# Values estimated by a neural network for known or invented materials (not first-principles results)

Task: estimate the ML-r2SCAN result for the amorphous SiO2/HfO2 interface modified by an oxide layer of 50 at.% Ce and 50 at.% U on a cation basis (remark: a learned potential made the glass; this method failed a lab check; the HfO2 is largely crystalline).
Answer: threshold voltage shift -0.39 V

Q: What does ML-r2SCAN give for the amorphous SiO2/HfO2 interface modified by an oxide layer of 75 at.% Li and 25 at.% Ga on a cation basis (remark: a learned potential made the glass; this method failed a lab check; the HfO2 is largely crystalline)?
A: The threshold voltage shift is -0.70 V.